# Machine-learning estimates for known or invented materials (not calculations)

| Compound | Symmetry | Case | Theory | Remark | Result |
|---|---|---|---|---|---|
| BBaCa4N5(11-1) surface | C2, No. 5 | from the bulk band edges | ML-r2SCAN meta-GGA | - | ionisation energy 2.05 eV |
| AgGeS2(0001) surface | P3_121, No. 152 | - | ML-r2SCAN meta-GGA | - | meta-GGA (r2SCAN) adsorption energy for *O 1.70 eV |
| NiO2Ti | P-1, No. 2 | - | ML-HSE06 hybrid DFT | - | E_f -2.24 eV/atom |
| AgIrPt2S6 | R-3, No. 148 | Vac_Ag^× defect, Ag-rich | ML-r2SCAN+rVV10 | - | defect formation energy 0.83 eV |
| Mg4GaCo3Ag4F23 | P-1 | at 300 K | ML-r2SCAN+U | - | isotopically pure lattice thermal conductivity 1.66 W m⁻¹ K⁻¹ |
| Ge3W5(010) surface | Imm2, No. 44 | - | ML-r2SCAN meta-GGA | - | γ_surf 1.71 J/m² |
| Sr5FeMo4O15 | P1 | Sr migration by the vacancy mechanism, charge: 2, path: the easiest | ML-HSE06 on a learned potential's paths | - | migration barrier 2.67 eV |
| Co4Si5 | P2_1/m, No. 11 | - | ML-r2SCAN meta-GGA | - | orientation-averaged linear expansion coefficient α(300 K) 8.3 ppm/K |
| FeNb2OsSb2 | P-4m2, No. 115 | Ge_Fe defect, in the growth that favours it most | ML-r2SCAN with HSE06 band edges | further charges may be stable | E_form (EF at midgap) 0.94 eV |
| amorphous Y49Si45Ti6 oxynitride with 15% N | - | - | ML-r2SCAN meta-GGA | a learned potential made the glass | formation energy -3.08 eV/atom |
| Ta5NbInGaSe11 | P3m1 | - | ML-r2SCAN+rVV10 | - | estimated VBM–CBM gap 0.00 eV |
| amorphous Ta2O5-GeO2-Ga2O3 (38.7 mol% GeO2 and 5.6 mol% Ga2O3, balance Ta2O5) | - | - | ML-r2SCAN meta-GGA | a learned potential made the glass | zero-frequency dielectric constant 14.1 |
| Cd6InSr2 | Cmcm, No. 63 | - | ML-r2SCAN meta-GGA | - | bulk modulus B 42.3 GPa |
| Sr2ZrGeO6 | R-3 | (4-3-11) surface | ML-r2SCAN meta-GGA | - | γ_surf 1.34 J/m² |
| La5Ta2O12 | C2/m | La migration by the interstitial mechanism, charge: 3, path: the easiest | ML-r2SCAN on a learned potential's paths | - | migration barrier 2.10 eV |
| HfNbS | Pnma, No. 62 | interchange of one Hf atom and one S atom, charge: 0 | ML-r2SCAN+rVV10 | - | close anti-site pair energy 3.91 eV |